Within ML-r2SCAN, the (1 1 2) surface of LuCo₂SiN (space group Cmcm, no. 63) is found to have a vacuum work function of 4.1 eV.
K₅TlF₆ (space group C2/m, no. 12) was studied in ML-r2SCAN (remark: without LO-TO splitting), where its highest Γ-point phonon frequency equals 282 cm⁻¹.